| compound | theory | remark | E_c − E_F at the interface [eV] |
|---|---|---|---|
| TiS2/single-layer MoSSe (S side down) contact | ML-r2SCAN+rVV10 with HSE06 band edges | this method failed a lab check | 1.40 |
| MoSi2 (110)/single-layer ZrS3 contact | ML-r2SCAN+rVV10 with HSE06 band edges | this method failed a lab check | 0.10 |
| Ti3C2Cl2/single-layer WS2 contact | ML-r2SCAN+rVV10 with HSE06 band edges | this method failed a lab check | 0.83 |
| Pb (111)/single-layer GaTe contact | ML-r2SCAN+rVV10 with HSE06 band edges | this method failed a lab check | 0.44 |
| monolayer BiOI on VS2 | ML-r2SCAN+rVV10 with HSE06 band edges | this method failed a lab check | 0.79 |
| Ti (0001)/single-layer InSe contact | ML-r2SCAN+rVV10 with HSE06 band edges | this method failed a lab check | 0.99 |
| VN (100)/single-layer PtS2 contact | ML-r2SCAN+rVV10 with HSE06 band edges | this method failed a lab check | 0.65 |
| NbC (100)/single-layer BiOBr contact | ML-r2SCAN+rVV10 with HSE06 band edges | this method failed a lab check | -0.55 |
| monolayer PtS2 on TiC(100) | ML-r2SCAN+rVV10 with HSE06 band edges | this method failed a lab check | 0.72 |
| monolayer InSe on Tl(0001) | ML-r2SCAN+rVV10 with HSE06 band edges | this method failed a lab check | 0.04 |
| Mg (0001)/single-layer α-In2Se3 (tetrahedral In down) contact | ML-r2SCAN+rVV10 with HSE06 band edges | this method failed a lab check | 0.07 |
| Pt3Sn (111)/single-layer antimonene contact | ML-r2SCAN+rVV10 with HSE06 band edges | this method failed a lab check | 0.82 |
| Nb2CS2/single-layer GeS contact | ML-r2SCAN+rVV10 with HSE06 band edges | this method failed a lab check | 2.15 |
| monolayer arsenene on Co(0001) | ML-r2SCAN+rVV10 with HSE06 band edges | this method failed a lab check | 0.74 |
| monolayer PtS2 on Sn(100) | ML-r2SCAN+rVV10 with HSE06 band edges | this method failed a lab check | 0.75 |
| VN (100)/single-layer ZrNCl contact | ML-r2SCAN+rVV10 with HSE06 band edges | this method failed a lab check | 0.09 |
| Pb (111)/single-layer ZrS3 contact | ML-r2SCAN+rVV10 with HSE06 band edges | this method failed a lab check | 0.06 |
| PtTe2/single-layer BiOBr contact | ML-r2SCAN+rVV10 with HSE06 band edges | this method failed a lab check | -0.28 |
| Ag (111)/single-layer SnSe contact | ML-r2SCAN+rVV10 with HSE06 band edges | this method failed a lab check | 0.69 |
| ZrC (100)/single-layer ZrSe3 contact | ML-r2SCAN+rVV10 with HSE06 band edges | this method failed a lab check | 0.40 |
| Sc (0001)/single-layer ZrS3 contact | ML-r2SCAN+rVV10 with HSE06 band edges | this method failed a lab check | -0.07 |
| ZrSiTe/single-layer MoSSe (S side down) contact | ML-r2SCAN+rVV10 with HSE06 band edges | this method failed a lab check | 0.63 |
| monolayer α-In2Se3 (tetrahedral In down) on In(101) | ML-r2SCAN+rVV10 with HSE06 band edges | this method failed a lab check | 0.15 |
| Ti2CCl2/single-layer BiOBr contact | ML-r2SCAN+rVV10 with HSE06 band edges | this method failed a lab check | -0.09 |
| Ir (100)/single-layer InSe contact | ML-r2SCAN+rVV10 with HSE06 band edges | this method failed a lab check | 0.75 |
| monolayer ZrSe2 on Ag(111) | ML-r2SCAN+rVV10 with HSE06 band edges | this method failed a lab check | 0.21 |
| monolayer MoSe2 on NiSi2(111) | ML-r2SCAN+rVV10 with HSE06 band edges | this method failed a lab check | 0.70 |
| Cd (10-10)/single-layer PtTe2 contact | ML-r2SCAN+rVV10 with HSE06 band edges | this method failed a lab check | 0.66 |
| monolayer GeS on Zn(10-10) | ML-r2SCAN+rVV10 with HSE06 band edges | this method failed a lab check | 0.94 |
| NbN (100)/single-layer antimonene contact | ML-r2SCAN+rVV10 with HSE06 band edges | this method failed a lab check | 0.53 |
| monolayer PdS2 on Re(0001) | ML-r2SCAN+rVV10 with HSE06 band edges | this method failed a lab check | 0.92 |